Machine-learning estimates, not calculations

Pm-3m RbCaF3(100) on F-43m GaSb(100)
functional: ML-r2SCAN+rVV10
work of separation (WoS): 0.58 J/m2

cubic Laves phase PrPt2(110)/monoclinic LaTaO4(001) junction
functional: ML-r2SCAN+rVV10
remark: this method failed a lab check: work of separation
work of separation (WoS): 1.9 J/m2

Pm-3n V3Sn(100) on P-3m1 PtTe2(0001)
functional: ML-r2SCAN+rVV10
work of separation (WoS): 1.95 J/m2

Fd-3m Si(111) on I4/mmm Sr4P2O(110)
functional: ML-r2SCAN+rVV10
work of separation (WoS): 1.27 J/m2